# Approximate values from a learned model for real and hypothetical materials (not simulated directly)

crystal & method & ideal PCE at 0.5 μm absorber thickness (direct transitions only) [%] \\
\hline
cryolite-type AlNa3H6 & ML-r2SCAN shifted to the HSE06 gap & 0.0 \\